Machine-learning estimates, not calculations

According to ML-r2SCAN+rVV10, pyrite-type RuTe2(100) deposited on γ-AgI(100) has a work of separation per unit area of 0.8 J/m^2. According to ML-r2SCAN+rVV10, orthorhombic PdGe(011) deposited on orthorhombic InVO4(011) (remark: this method failed a lab check: work of separation) has a work of separation per unit area of 0.99 J/m^2. At the ML-r2SCAN+rVV10 level, zinc-blende ZnTe(110) deposited on tetragonal HfO2(001) shows a work of separation per unit area of 0.27 J/m^2. According to ML-r2SCAN+rVV10, tetragonal CuAu(101) deposited on hexagonal Al5C3N(0001) (remark: this method failed a lab check: work of separation) has a work of separation per unit area of 1.46 J/m^2. According to ML-r2SCAN+rVV10, rhombohedral NiS(11-20) deposited on monoclinic Y2Si2O7(110) (remark: this method failed a lab check: work of separation) has a work of separation per unit area of 0.7 J/m^2. According to ML-r2SCAN+rVV10, Cmcm NiB(010) on Im-3m Mo(110) has a work of separation per unit area of 4.43 J/m^2. According to ML-r2SCAN+rVV10, tetragonal MnIr(112) deposited on tetragonal SnO(001) (remark: this method failed a lab check: work of separation) has a work of separation per unit area of 1.48 J/m^2. According to ML-r2SCAN+rVV10, fluorite-type PrH2(110) deposited on hexagonal Hf5Al3N(10-10) has a work of separation per unit area of 1.78 J/m^2. At the ML-r2SCAN+rVV10 level, orthorhombic YGe(010) deposited on L12 VIr3(100) shows a work of separation per unit area of 4.03 J/m^2. According to ML-r2SCAN+rVV10, orthorhombic ZrSi(010) deposited on trigonal La2O3(0001) (remark: this method failed a lab check: work of separation) has a work of separation per unit area of 1.2 J/m^2. At the ML-r2SCAN+rVV10 level, Pbcn W2C(101) on R3m KNO3(11-20) (remark: this method failed a lab check: work of separation) shows a work of separation per unit area of 1.4 J/m^2. At the ML-r2SCAN+rVV10 level, Cr(110) on WSi2(110) (molybdenum disilicide structure) (remark: this method has passed no lab check, and failed one on pairs that react) shows an interface separation energy of 4.56 J/m^2. At the ML-r2SCAN+rVV10 level, tetragonal YB4(100) deposited on tetragonal ZnF2(100) (remark: this method failed a lab check: work of separation) shows a work of separation per unit area of 1.23 J/m^2. At the ML-r2SCAN+rVV10 level, Rh(111)/CoSi2(110) (remark: this method has passed no lab check, and failed one on pairs that react) shows an interface separation energy of 4.64 J/m^2. According to ML-r2SCAN+rVV10, Pm-3m TiRe(111) on R-3m KErS2(10-14) (remark: this method failed a lab check: work of separation) has a work of separation per unit area of 1.49 J/m^2. At the ML-r2SCAN+rVV10 level, P63/mmc Re(0001) on Fm-3m DyH2(111) shows a work of separation per unit area of 2.86 J/m^2. According to ML-r2SCAN+rVV10, Rh(111)/B-terminated ReB2(0001) (remark: this method has passed no lab check, and failed one on pairs that react) has an interface separation energy of 4.05 J/m^2. According to ML-r2SCAN+rVV10, bcc Li(110) deposited on hexagonal LiPd(0001) has a work of separation per unit area of 2.54 J/m^2. According to ML-r2SCAN+rVV10, fcc Cu(111) deposited on trirutile MgSb2O6(001) (remark: this method failed a lab check: work of separation) has a work of separation per unit area of 2.13 J/m^2. At the ML-r2SCAN+rVV10 level, antiperovskite Ti3InN(111) deposited on cubic Pd3Sn(111) shows a work of separation per unit area of 3.85 J/m^2. According to ML-r2SCAN+rVV10, monoclinic CuAl(11-2) deposited on cubic Ni3Ge(110) has a work of separation per unit area of 4.6 J/m^2. At the ML-r2SCAN+rVV10 level, Im-3m Li(111) on Im-3m V(111) shows a work of separation per unit area of 2.09 J/m^2. According to ML-r2SCAN+rVV10, Fm-3m BaF2(111) on Fm-3m SrO(100) has a work of separation per unit area of 0.54 J/m^2. According to ML-r2SCAN+rVV10, Na(110)/Si-terminated W5Si3(110) (remark: this method has passed no lab check, and failed one on pairs that react) has an interface separation energy of 1.29 J/m^2.